Q: What does ML-HSE06 give for amorphous Ga34Sn24Se18Te24 (remark: a learned potential made the glass)?
A: The estimated Eg (without band tails) is 1.61 eV.

Task: estimate the ML-HSE06 result for amorphous silicon-tellurium-selenium (60 at.% Si, 31 at.% Te and 9 at.% Se) (remark: a learned potential made the glass).
Answer: estimated Eg (without band tails) 1.79 eV